Surrogate-model predictions

1. HfSiO4 in I41/amd, Au_i(+3), zircon-type: surrogate HSE06 hopping barrier for long-range diffusion 0.99 eV
2. GaP in F-43m, Si_Ga with a neighbouring V_Ga in the -2 charge state, zinc-blende: ML-r2SCAN migration barrier 2.53 eV
3. zircon, ZrSiO4, 1NN complex of a single Ga atom replacing Si with substitutional Y on the Zr site: ML-HSE06 (remark: shallow levels aren't counted) thermodynamic 0/-1 level above the valence band 0.59 eV
4. m-HfO2, B_Hf-Mo_Hf pair: ML-estimated HSE06 (remark: shallow levels aren't counted) +3/+2 ionization level above the VBM 0.23 eV
5. zinc-blende ZnTe, nearest-neighbor pair of yttrium replacing a zinc atom and silicon replacing a zinc atom: ML-HSE06 complex binding energy with E_F at mid-gap 0.09 eV
6. bixbyite Y2O3, substitutional Ca on the Y site and the Sc_Y substitutional defect on neighbouring sites: ML-estimated HSE06 stabilization energy of the pair in Ca_Y(-1) + Sc_Y(0) → Ca_Y–Sc_Y(-1) 0.07 eV
7. α-Al2O3, substitutional Nb on the Al site paired with a single F interstitial at nearest-neighbour distance: ML-HSE06 binding energy (positive if they attract) (Fermi level at the valence band's top) -0.48 eV
8. YOF in R-3m, Ta_int [+3], rhombohedral: ML-predicted r2SCAN hopping barrier for long-range diffusion 1.92 eV
9. silicon, vacancy of Si next to interstitial Cr: estimated HSE06 (remark: shallow levels aren't counted) transition level above valence band (0/-1) 0.75 eV
10. wurtzite AlN in P63mc, Mn occupying one Al site paired with In substituting for Al at nearest-neighbour distance: ML-HSE06 fixed-charge binding energy for In_Al(0) + Mn_Al(-1) → In_Al–Mn_Al(-1) -0.02 eV
11. WS2, Br atom at an interstitial site [-1], bulk 2H: estimated r2SCAN long-range migration barrier 1.02 eV
12. bixbyite In2O3, Mg occupying one In site adjacent to substitutional B on the In site: estimated HSE06 binding energy (positive if they attract) (Fermi level at mid-gap) 0.07 eV
13. HfZrO4 in Pc, manganese in place of one zirconium atom next to substitutional silicon on the zirconium sublattice, an ordered alloy: ML-HSE06 (remark: shallow levels aren't counted) E(-2/-3) − E_VBM 4.54 eV
14. GaN, Mo_Ga + V_Ga complex, q = 0, wurtzite: surrogate r2SCAN rate-limiting migration barrier 2.83 eV
15. cubic diamond (C), substitutional aluminum on the carbon sublattice next to gallium substituting for carbon: surrogate HSE06 (remark: shallow levels aren't counted) charge transition level (0/-1) below the conduction band minimum 1.72 eV
16. rhombohedral LaAlO3, interstitial Hf atoms in charge state +4: ML-r2SCAN migration enthalpy 2.97 eV
17. SiGe, ordered as zinc blende (the real alloy is random), N on Si's site next to a vacancy of Ge: ML-predicted HSE06 binding energy of the neutral pair 1.68 eV
18. 4H-SiC, Al on C's site next to Sc on Si's site: ML-HSE06 (remark: shallow levels aren't counted) ε(+3/+2) above the valence band maximum 0.28 eV
19. β-Ga2O3, nearest-neighbor pair of Ge replacing a Ga atom and a C atom occupying an O site: estimated HSE06 binding energy (positive if they attract) (C_O(0) + Ge_Ga(+1) → C_O–Ge_Ga(+1)) 0.35 eV
20. zinc-blende AlAs, vacant As site immediately neighbouring the O interstitial: ML-estimated HSE06 binding energy of the pair in charge state 0 1.51 eV
21. hexagonal La2O3, substitutional carbon on the oxygen sublattice paired with a chromium interstitial: surrogate HSE06 reaction energy gain for C_O(+1) + Cr_i(+1) → C_O–Cr_i(+2) 1.62 eV
22. α-quartz SiO2, substitutional Be on the Si sublattice paired with C replacing an O atom: surrogate HSE06 binding energy of the complex formed via Be_Si(-1) + C_O(0) → Be_Si–C_O(-1) 2.56 eV
23. bixbyite Sc2O3, Ge on Sc's site next to interstitial F: estimated HSE06 neutral binding energy 3.86 eV
24. rutile SnO2 in P42/mnm, vacancy of O next to interstitial C: estimated HSE06 (remark: shallow levels aren't counted) +4/+2 transition level relative to the CBM (downward) 1.16 eV
25. bulk 2H-MoS2, interstitial nitrogen beside tungsten on the molybdenum site: ML-HSE06 binding energy (positive if they attract) (Fermi level at the valence band's top) 0.09 eV
26. wurtzite ZnO, F_O-Mo_Zn complex: ML-predicted HSE06 (remark: shallow levels aren't counted) E(+2/+1) − E_VBM 2.12 eV
27. monoclinic ZrO2, P substituting for O next to a V_O vacancy: surrogate HSE06 (remark: shallow levels aren't counted) +1/0 level, VBM-referenced 4.27 eV
28. B1 MgO, Hf on Mg's site next to interstitial Co: surrogate HSE06 binding energy when E_F lies at the conduction band's bottom 0.95 eV
29. antiferrodistortive SrTiO3, Fe_Ti-V_Ti complex: ML-estimated HSE06 (remark: shallow levels aren't counted) 0/-1 transition level relative to the CBM (downward) 2.48 eV
30. Y3Al5O12, interstitial Te atom, q = +2, garnet: estimated r2SCAN hopping barrier for long-range diffusion 1.14 eV
31. sinoite (Si<sub>2</sub>N<sub>2</sub>O), vanadium at an interstitial site complexed with Sb on the Si site: ML-estimated HSE binding energy (positive if they attract) (Sb_Si(-1) + vanadium_i(0) → Sb_Si–vanadium_i(-1)) 1.77 eV
32. IGZO (InGaZnO4) in P2/m, Li atom occupying a Zn lattice site complexed with vanadium in an interstitial position, an ordered alloy: ML-estimated HSE06 association energy (Li_Zn^{-1} + vanadium_i^{+3} → (Li_Zn–vanadium_i)^{+2}, positive if bound) 1.83 eV